# ML estimates for possibly hypothetical materials

Task: estimate the ML-r2SCAN+rVV10 shifted to the HSE06 gap result for C11H14AtCl4NOS in No. 2.
Answer: Abbe number 23.2

Q: What does ML-r2SCAN+U shifted to the HSE06 gap give for Ra2CaNpO6 in No. 12?
A: The Abbe number is 34.8.

Task: estimate the ML-r2SCAN+rVV10 shifted to the HSE06 gap result for Ca2I3Br in No. 12.
Answer: Abbe number 26.6

Task: estimate the ML-r2SCAN+rVV10 shifted to the HSE06 gap result for C14H18Cl2CrN2 in No. 2.
Answer: Abbe number 28.9

Task: estimate the ML-r2SCAN with independent particles and HSE06's gap result for Ag2SnWO6 in P2/c.
Answer: Abbe number 16.5

Q: What does ML-r2SCAN shifted to the HSE06 gap give for NaNH2 (sodium amide) in No. 82?
A: The Abbe number is 30.4.

Task: estimate the ML-r2SCAN shifted to the HSE06 gap result for RbN3 (rubidium azide) in No. 12.
Answer: Abbe number 32.8

Q: What does ML-r2SCAN+rVV10 shifted to the HSE06 gap give for TlAgPb2I6 in No. 146?
A: The Abbe number is 8.6.